A fitted model's guesses for possibly hypothetical materials (not calculations).

Compound  Symmetry  System  Theory  Remark  Result
triclinic C₁₆H₂₀MnN₂O₁₈  No. 2  -  ML-HSE06  -  electronic contribution to the dielectric constant 2.77
amorphous Si₀.₃₅Hf₀.₃₅La₀.₁₈Zr₀.₁₂O₁.₉₁  -  -  ML-r2SCAN+rVV10  a learned potential made the glass  formation energy per atom -3.46 eV atom⁻¹
Tb2Ti2O7  C2/m  -  ML-r2SCAN  4f levels left out  predicted band gap 4.46 eV
rhombohedral strontium manganese gold nitride (Sr₂₁MnAu₆N₇)  No. 160  -  ML-r2SCAN  -  plasma frequency ωp 1.27 eV
Fm-3m Cu(111) on Pm-3m ZrRu(110)  -  -  ML-r2SCAN+rVV10  this method failed a lab check  W_sep 3.76 J m⁻²
monoclinic HgAg₂GeTeS₃  No. 8  -  ML-r2SCAN  -  high-frequency dielectric constant ε∞ (r2SCAN) 9.2
monoclinic barium lanthanum gallium antimonide (Ba₄La₁₂Ga₂Sb₁₇)  No. 6  -  ML-r2SCAN+rVV10  -  formation energy per atom -1.31 eV atom⁻¹
triclinic intermetallic Sr₁₀In₃Ni₃  No. 1  (011)-oriented surface  ML-r2SCAN  -  specific surface energy 0.47 J m⁻²
Rh₃Se₈ contact on Si(110), with interfacial Hf  -  -  ML-r2SCAN with HSE06 band edges  this method failed a lab check  electron injection barrier 0.28 eV
orthorhombic intermetallic CuIr₂  No. 70  single Ir ↔ Cu site swap, charge: 0  ML-r2SCAN  -  defect formation energy E_form of a closely spaced antisite pair 0.17 eV
amorphous As₁₃Ge₄₃S₆Se₁₇Si₂₁  -  -  an ML model of a learned potential  -  density 4.24 g/cm^3
triclinic NaMn₂P₂O₈  No. 2  -  ML-r2SCAN+U  -  predicted band gap 0.55 eV